{"formula": "orthorhombic SnAl5Ta5Ge", "sg": "No. 65", "xc": "ML-r2SCAN meta-GGA", "solar absorptance of an opaque sample [%]": 41.9}
{"formula": "rhombohedral In7Y4N11", "sg": "No. 160", "case": "T/K = 300", "xc": "ML-r²SCAN+rVV10", "lattice thermal diffusivity [mm²/s]": 6.9}
{"formula": "Pm-3m NdCd(100) on Pm-3m YZn(110)", "xc": "ML-r²SCAN+rVV10", "ΔΦ (NdCd relative to YZn) [eV]": -0.60}
{"formula": "tetragonal ZnCd2MgTe4", "sg": "No. 82", "case": "T/K = 300", "xc": "ML-r²SCAN+rVV10", "median τ of heat-carrying phonons [ps]": 91}
{"formula": "tetragonal InMn2CuSe4", "sg": "No. 121", "case": "T/K = 300", "xc": "ML-r²SCAN+rVV10", "coherences' conductivity κC as a percentage of total lattice thermal conductivity": 2.0}
{"formula": "hexagonal Au2SrGe", "sg": "No. 194", "xc": "ML-r2SCAN meta-GGA", "real part of the relative permittivity at 633 nm": -5.2}
{"formula": "Cs2Gd2Cr2S", "sg": "I4/mmm", "xc": "ML-r²SCAN+rVV10", "spectral reflectance R(λ) at 450 nm [%]": 35.9}
{"formula": "tetragonal Ag3Y2CaSrC18F25", "sg": "No. 119", "xc": "ML-r²SCAN+rVV10", "minimum phonon thermal conductivity [W m⁻¹ K⁻¹]": 0.668}
{"formula": "GdOI", "sg": "P4/nmm", "xc": "ML-r²SCAN+rVV10", "stiffness matrix element C66 [GPa]": 49.8}
{"formula": "monoclinic AgLaSrSi3", "sg": "No. 6", "xc": "ML-r2SCAN meta-GGA", "ratio of bulk modulus to shear modulus": 1.56}
{"formula": "orthorhombic Ag2Li3I5", "sg": "No. 44", "xc": "ML-r²SCAN+rVV10", "volume per atom [Å³ per atom]": 33.0}
{"formula": "hexagonal CuCoTa4", "sg": "No. 189", "xc": "ML-r2SCAN meta-GGA", "absorption cross section per particle volume (C_abs/V) for a small sphere immersed in water, 700 to 1350 nm [μm²/μm³]": 4.10}
{"formula": "orthorhombic Os3MoNi3CoIn4Ca2", "sg": "No. 71", "xc": "ML-r2SCAN meta-GGA", "ρ·λ [×10⁻¹⁶ Ω m²]": 20.1}
{"formula": "monoclinic Ca5SrAs6", "sg": "No. 10", "xc": "ML-r²SCAN+rVV10", "L*": 64.8}
{"formula": "orthorhombic Al3LiP2Se2", "sg": "No. 42", "xc": "ML-r2SCAN meta-GGA", "estimated minimum direct band gap [eV]": 2.05}
{"formula": "trigonal Cr2BaF6", "sg": "No. 162", "xc": "ML-r²SCAN+U", "in-plane (ab) electron effective mass [m₀]": 4.1}
{"formula": "monoclinic C12H23NO4", "sg": "No. 9", "xc": "ML-r²SCAN+rVV10", "estimated band gap including spin-orbit coupling [eV]": 5.39}
{"formula": "trigonal Pd4Sc2ZrHfCa2", "sg": "No. 156", "xc": "ML-r2SCAN meta-GGA", "ratio of bulk modulus to shear modulus": 3.06}
{"formula": "BaLaTcN4", "sg": "P21", "xc": "ML-HSE06 hybrid DFT", "estimated minimum direct band gap [eV]": 2.86}
{"formula": "tetragonal PdGaAl5Mn2Ti", "sg": "No. 115", "xc": "ML-r2SCAN meta-GGA", "maximum local magnetic moment [μ_B]": 3.09}
{"formula": "orthorhombic AlO4N", "sg": "No. 39", "xc": "ML-r²SCAN+rVV10 shifted to the HSE06 gap", "Abbe coefficient": 45.7}
{"formula": "triclinic MoNb4Cu2", "sg": "No. 2", "xc": "ML-r2SCAN meta-GGA", "spectral reflectance R(λ) at 633 nm [%]": 63.1}
{"formula": "Cs15H15Cl5Ag5N3S3", "sg": "Cm", "xc": "ML-r²SCAN+rVV10", "stiffness matrix element C12 [GPa]": 11}
{"formula": "monoclinic Ir7CuIn12Ba4", "sg": "No. 10", "xc": "ML-r2SCAN meta-GGA", "free-carrier plasma energy without interband screening [eV]": 2.78}
{"formula": "trigonal Zn2KB6N7", "sg": "No. 156", "xc": "ML-HSE06 hybrid DFT", "estimated band gap including spin-orbit coupling [eV]": 1.64}
{"formula": "Ag4TiO4", "sg": "P-1", "xc": "ML-r²SCAN+SOC", "valence-band spin-splitting constant [eV Å]": 0.0000}
{"formula": "LaBiS3O12", "sg": "R3", "xc": "ML-r2SCAN meta-GGA", "θD [K]": 272}
{"formula": "orthorhombic Au4Cu6Ga2Hf3", "sg": "No. 69", "xc": "ML-r2SCAN meta-GGA", "spectral reflectance R(λ) at 650 nm [%]": 58.2}
{"formula": "triclinic WBe11Zr7N18", "sg": "No. 2", "xc": "ML-DFT (PBEsol)", "magnetic moment [Bohr magnetons per atom]": 0.000}
{"formula": "cubic InCo4Dy", "sg": "No. 216", "xc": "ML-r2SCAN meta-GGA", "A^U": 1.40}
{"formula": "monoclinic SnIn3Pd2Ca2", "sg": "No. 8", "xc": "ML-r2SCAN meta-GGA", "remark": "probably metallic, and in good metals electrons carry most of the heat", "minimum phonon thermal conductivity [W m⁻¹ K⁻¹]": 0.579}
{"formula": "NiH21C23N3O5", "sg": "Cc", "xc": "ML-r²SCAN+rVV10", "hole DOS mass mdh [m₀]": 8.9}